Properties predicted by machine learning for known or invented materials:

- CaMg2SbN (P4/mmm, No. 123): ML-r2SCAN + SOC conduction spin splitting coefficient α 0.0000 eV Å